Rough figures, taken from calculations and perturbed at random

compound	space group	case	method	remark	result
zinc-blende GaAs	-	Si at a site normally held by Ga next to the Cu-on-Ga substitution	approximate HSE06	-	binding energy (positive if they attract) (between neutral defects) 1.97 eV
wurtzite ZnO	P63mc	first-neighbour pair formed by a single S atom replacing O and the N_O substitutional defect	approximate HSE06	N_O–S_O can rearrange into a lower defect	binding energy when E_F lies at the conduction band's bottom 0.21 eV
4H-SiC	P63mc	complex of a V_Si vacancy and a vacant Si site	approximate HSE06	v_Si–v_Si(0) can rearrange into a lower defect; v_Si can rearrange into a lower defect	binding energy for E_F pinned at the valence band's top 0.4 eV
monoclinic HfO2	-	Si on Hf's site next to Ta on Hf's site	approximate HSE06	some electrons of Si_Hf–Ta_Hf(-2) may be the host's own; some electrons of Si_Hf(-2) may be the host's own	binding energy for Si_Hf(-2) + Ta_Hf(0) → Si_Hf–Ta_Hf(-2) -0.2 eV